Estimated by a model fitted to DFT

estimated r2SCAN+rVV10 gives the Zr (0001)/LiYF4 (101) interface (remark: this method failed a lab check: a work of adhesion's change between two substrates) a work of separation of 0.86 J/m².